Approximate values from a learned model for real and hypothetical materials.

With ML-r2SCAN and r2SCAN+rVV10, we obtain for GaAuI4 (P21/c, no. 14) a total (electronic + ionic) dielectric constant of 6.34.
Calculations on CaVF4 (I4/mcm, no. 140) with ML-r2SCAN and HSE06 yield a total (electronic + ionic) dielectric constant of 6.15.
With ML-r2SCANh, we obtain for Mg4Zn8CdFe3As16 (P21, no. 4) a total (electronic + ionic) dielectric constant of 19.6.
With ML-r2SCAN and r2SCAN+rVV10, we obtain for Mg6Sn5P12 (I-43m) a total (electronic + ionic) dielectric constant of 11.8.
Calculations on KTaO3 (P4mm, no. 99) with ML-r²SCAN yield a total (electronic + ionic) dielectric constant of 38.3.
With ML-r2SCANh, we obtain for Sr7W4O19 (C2/m, no. 12) a total (electronic + ionic) dielectric constant of 41.8.
Calculations on MgBe3Te4 (Pmn21, no. 31) with ML-r2SCAN and r2SCAN+rVV10 yield a total (electronic + ionic) dielectric constant of 8.2.
With ML-r2SCAN and r2SCAN+rVV10, we obtain for K3TlIn2Br6 (C2/m, no. 12) a total (electronic + ionic) dielectric constant of 13.2.
With ML-r2SCAN and r2SCAN+rVV10, we obtain for MgSi2Se5 (P1, no. 1) a total (electronic + ionic) dielectric constant of 7.5.
Calculations on Ca12RhV7O32 (P1) with ML-r²SCAN yield a total (electronic + ionic) dielectric constant of 13.3.
With ML-r²SCAN, we obtain for KBaInWO6 (F-43m) a total (electronic + ionic) dielectric constant of 23.6.
Calculations on AsLi4C4O6 (C2221, no. 20) with ML-r²SCAN yield a total (electronic + ionic) dielectric constant of 5.86.
With ML-r2SCAN+U and HSE06, we obtain for AlCrFe2Cu4N4O4 (P1, no. 1) a total (electronic + ionic) dielectric constant of 11.7.
Calculations on YIn3N4 (Pnma, no. 62) with ML-r²SCAN yield a total (electronic + ionic) dielectric constant of 13.9.
With ML-r²SCAN, we obtain for NaLi7Si4O12 (P21, no. 4) a total (electronic + ionic) dielectric constant of 6.23.
With ML-r2SCAN and HSE06, we obtain for K2UO4 (I4/mmm, no. 139) a total (electronic + ionic) dielectric constant of 11.1.
With ML-r2SCAN and r2SCAN+rVV10, we obtain for CsZn2SnP3 (Ama2, no. 40) a total (electronic + ionic) dielectric constant of 14.1.
Calculations on CaSb2O6 (P-31m, no. 162) with ML-r2SCAN and HSE06 yield a total (electronic + ionic) dielectric constant of 8.8.
Calculations on GaSeF (P3m1, no. 156) with ML-r2SCAN and r2SCAN+rVV10 yield a total (electronic + ionic) dielectric constant of 8.6.
With ML-r²SCAN, we obtain for Na4TeO5 (I4, no. 79) a total (electronic + ionic) dielectric constant of 7.8.
With ML-r2SCAN+U, we obtain for Na5Mg3Bi2O10 (P1) a total (electronic + ionic) dielectric constant of 12.6.
Calculations on BaZnF4 (Cmc21) with ML-r²SCAN yield a total (electronic + ionic) dielectric constant of 11.8.
Calculations on MgSb2S4 (Pnma) with ML-r2SCANh yield a total (electronic + ionic) dielectric constant of 28.1.
With ML-r2SCAN+U and HSE06, we obtain for AgNaFeSi4O10 (P-1, no. 2) a total (electronic + ionic) dielectric constant of 6.37.
With ML-r2SCAN and r2SCAN+rVV10, we obtain for Tl3PmS3 (P21/m) a total (electronic + ionic) dielectric constant of 20.9.
Calculations on BiPaTe4 (R-3m, no. 166) with ML-r2SCANh yield a total (electronic + ionic) dielectric constant of 34.8.
Calculations on GdNaF4 (P4/mmm, no. 123) with ML-r²SCAN yield a total (electronic + ionic) dielectric constant of 8.0.
Calculations on NaZrBO4 (I-4, no. 82) with ML-r²SCAN yield a total (electronic + ionic) dielectric constant of 10.4.
Calculations on Sr2Cu(LaO3)2 (P63mc) with ML-r2SCAN and HSE06 yield a total (electronic + ionic) dielectric constant of 20.5.
With ML-r2SCAN+U, with HSE06's ε∞, we obtain for FeMoO3 (R3c, no. 161) a total (electronic + ionic) dielectric constant of 18.7.
Calculations on BGa2As3 (Imm2, no. 44) with ML-r2SCANh yield a total (electronic + ionic) dielectric constant of 12.0.
Calculations on Zn2CrO5 (C2/m, no. 12) with ML-r2SCAN and HSE06 yield a total (electronic + ionic) dielectric constant of 10.2.